amorphous SiO2/HfO2 with an oxide layer of 75% Sr and 25% Zr by ML-r2SCAN (remark: a learned potential made the glass; this method failed a lab check; the HfO2 is largely crystalline) → V_t shift -0.946 V